Q: What does ML-hybrid DFT (HSE06) give for Ge24H26CuO4 [P-1]?
A: The predicted band gap is 1.21 eV.

Task: estimate the ML-hybrid DFT (HSE06) result for CdZrSb2 [P-3m1, no. 164].
Answer: predicted band gap 0.00 eV

Q: What does ML-GW (G₀W₀@r2SCAN) give for TlSnF3 [Cc, no. 9]?
A: The predicted band gap is 5.04 eV.

Q: What does ML-hybrid DFT (HSE06) give for MgNa2I6·6H2O [Immm, no. 71]?
A: The predicted band gap is 3.76 eV.

Q: What does ML-hybrid DFT (HSE06) give for Rb3Li3Pu4Te2O15 [Cm, no. 8]?
A: The predicted band gap is 2.52 eV.

Task: estimate the ML-G0W0 with spin-orbit coupling result for MoNCl3 [P-1, no. 2].
Answer: predicted band gap 3.69 eV

Q: What does ML-DD-r2SCANH with spin-orbit coupling give for Sr2SO [C2, no. 5]?
A: The predicted band gap is 4.72 eV.

Task: estimate the ML-hybrid DFT (HSE06) result for (NH4)4As2O7 [Cc, no. 9].
Answer: predicted band gap 5.80 eV

Q: What does ML-hybrid DFT (HSE06) give for Ag2MnInF8 [P2/m]?
A: The predicted band gap is 2.46 eV.

Q: What does ML-HSE06+D3 give for P2O3 [P-421c, no. 114]?
A: The predicted band gap is 4.16 eV.

Task: estimate the ML-hybrid DFT (HSE06) result for Sc6As2Te3S [C2/m, no. 12].
Answer: predicted band gap 0.00 eV

Q: What does ML-hybrid DFT (HSE06) give for RbAl3Si3O10(OH)2 [Cc, no. 9]?
A: The predicted band gap is 6.59 eV.

Q: What does ML-DD-r2SCANH with spin-orbit coupling give for Cs2Rb2Sr3Pt3Br22 [Pmm2, no. 25]?
A: The predicted band gap is 3.34 eV.

Task: estimate the ML-hybrid DFT (HSE06) result for Sr3CoIrO6 [C2/c].
Answer: predicted band gap 1.63 eV

Task: estimate the ML-hybrid DFT (HSE06) result for MgBa8GeF20 [Cm, no. 8].
Answer: predicted band gap 6.12 eV

Q: What does ML-DD-r2SCANH with spin-orbit coupling give for Be2GeON2 [Cc]?
A: The predicted band gap is 6.41 eV.

Q: What does ML-hybrid DFT (HSE06) give for K8TbPaW8O32 [I-4, no. 82] (remark: 4f levels left out)?
A: The predicted band gap is 5.52 eV.

Task: estimate the ML-hybrid DFT (HSE06) result for RbGa2Al5O2N6 [I-4m2].
Answer: predicted band gap 4.22 eV

Q: What does ML-evGW0 give for BaCaZn2As4O14 [P1, no. 1]?
A: The predicted band gap is 6.52 eV.

Task: estimate the ML-DD-r2SCANH with spin-orbit coupling result for Ag16Cu8P8SeS31 [P1, no. 1].
Answer: predicted band gap 2.32 eV

Q: What does ML-hybrid DFT (HSE06) give for SrNp4Te8Pd3 [P63/m]?
A: The predicted band gap is 0.20 eV.

Task: estimate the ML-hybrid DFT (HSE06) result for TlBa2F5 [Cm, no. 8].
Answer: predicted band gap 5.22 eV

Task: estimate the ML-hybrid DFT (HSE06) result for Ta6Te10AuS5 [Pmmn, no. 59].
Answer: predicted band gap 0.00 eV

Q: What does ML-DD-RSH-CAM give for MgSe [P42/mnm]?
A: The predicted band gap is 4.55 eV.

Q: What does ML-DD-r2SCANH with spin-orbit coupling give for Ba3Al3Ge2SbO14 [P321]?
A: The predicted band gap is 7.04 eV.

Task: estimate the ML-hybrid DFT (HSE06) result for Mg6Ga7O16 [I4/mmm, no. 139].
Answer: predicted band gap 0.00 eV

Q: What does ML-hybrid DFT (HSE06) give for KAg3Cl4 [I-42m, no. 121]?
A: The predicted band gap is 2.63 eV.

Q: What does ML-DD-r2SCANH with spin-orbit coupling give for Ca3AlAs3 [Pnma, no. 62]?
A: The predicted band gap is 1.55 eV.

Task: estimate the ML-hybrid DFT (HSE06) result for RbMgRhCl6 [P312].
Answer: predicted band gap 3.68 eV

Q: What does ML-hybrid DFT (HSE06) give for Be9Al8Hg3As16 [C2, no. 5]?
A: The predicted band gap is 1.96 eV.

Task: estimate the ML-hybrid DFT (HSE06) result for Sr2YNaCu2O7 [Ima2, no. 46].
Answer: predicted band gap 1.60 eV

Task: estimate the ML-hybrid DFT (HSE06) result for Ga7H7ClN2 [Cc].
Answer: predicted band gap 2.87 eV